1. Lu17MnAl6O36 [P1]: ML-DFT (r2SCAN) effective mass of holes 19.0 m_0
2. W6C2O [Pnnm], (011) surface: ML-RPBE RPBE adsorption energy of H -0.80 eV
3. MoSe2 monolayer supported on TiSe2: ML-r²SCAN+rVV10 with HSE06 band edges (remark: this method failed a lab check) E_c − E_F at the interface 1.54 eV
4. amorphous (Al2O3)0.399(SrO)0.378(SiO2)0.224: ML-DFT (r2SCAN) (remark: a learned potential made the glass) formation energy -3.17 eV atom⁻¹